At the ML-r²SCAN level, Cu₄Ho₃Rh₄ in Immm, orthorhombic shows a smallest principal Drude plasma energy ħω_p of 2.90 eV.
According to ML-r²SCAN, Mg3Nb8Zn3PdRh in P4mm has a smallest principal Drude plasma energy ħω_p of 1.93 eV.